Formula, Functional, Remark, Gate electrode EWF [eV]
crystalline Os3TaN4 on amorphous Al2O3 with 4.5 O/nm² between them, ML-DFT (r2SCAN), a learned potential made the glass; this method failed a lab check, 5.20